According to ML-DFT (r2SCAN), Nb7Ru6B8 (space group P6/m) has a bulk modulus B_0 of 295 GPa.
At the ML-r²SCAN+rVV10 level, trirutile-type Li2TiF6 shows a bulk modulus B_0 of 62 GPa.